Estimates, from a fitted model

# ML-estimated highest zone-center phonon frequency [cm⁻¹]; ML-estimated elastic modulus [gigapascals]
Sc4Al3GdO12 is 787, 269
Sr3AlS4Cl is 466, 64
CrPPtS6 [#102] is 551, 54
Ti(SO4)2 (titanium disulfate) is 1335, 87
Mn13Sr [#226] is 318, 146
Hf0.1Zr0.9TiO4 is 798, 215
AlSb0.1P0.9 is 457, 114
Cu0.05Mn0.95Cr2S4 is 383, 87
In2Cs2O6 is 765, 56
TeMnO4 is 785, 139
SmCe2C9 is 1908, 123
KAg(CO)2 is 1778, 32.7
MgBrSe4 is 311, 30.6
GeCl2 (germanium(II) chloride) is 310, 22.8